Estimates, from a fitted model

For each compound: ML-estimated thermal conductivity k [W/(cm K)]; ML-estimated energy of formation [eV/atom]; ML-estimated incompressibility [GPa]; ML-estimated Debye temperature [kelvins]; ML-estimated Youngs modulus [gigapascals]
Al$_{0.4}$B$_{0.6}$N [P6$_{3}$mc]: 0.51 -1.35 274 1200 491
CaF$_{1.8}$Te$_{0.2}$: 0.028 -3.87 71 410 84
Yb(FeBi$_{3}$)$_{4}$: 0.019 -0.02 61 160 63
LiLu(WO$_{4}$)$_{2}$: 0.031 -2.67 121 330 112
TmCoSb: 0.024 -0.74 106 270 136
MnSbS$_{3}$: 0.015 -0.58 35.9 240 49.5
Cd$_{1.685}$Ga$_{2.21}$S$_{4.9}$Se$_{0.1}$: 0.024 -0.88 47.4 260 59
LuZnCd$_{3}$SiP$_{5}$: 0.019 -0.49 73 290 96